Estimates, from a fitted model

Columns: ML-estimated band-gap energy [eV]; ML-estimated thermal conductivity κ [W/(m K)]; ML-estimated volume per atom V₀ [Å^3]; ML-estimated Debye temperature [kelvins]
AgMnIrS4 | 0.75, 1.86, 18.82, 230
LaAlTeI3Cl | 2.72, 0.57, 37.4, 130
SeCl2 | 2.72, 1.40, 28.8, 140
MnZn2(PO4)2 | 4.92, 2.05, 12.89, 400
GaOF | 6.11, 12.8, 10.78, 530
Ca0.5Ba0.5Fe2PN | 0.41, 3.86, 14.92, 430
Ga0.92Ag0.08As | 1.20, 4.99, 22.5, 310
La3PS5Cl2 (space group Cc) | 3.16, 1.09, 24.7, 260